Rough figures, taken from calculations and perturbed at random

approximate HSE06 gives the first-neighbour pair formed by one Al atom in place of a host Si atom and C substituting for O in α-quartz SiO2 (space group P3221) (remark: Al_Si–C_O(-3) has rearranged away from the named sites; Al_Si–C_O(-3) may not be converged) a binding energy (positive if they attract) (Al_Si(-1) + C_O(-2) → Al_Si–C_O(-3)) of -1.61 eV.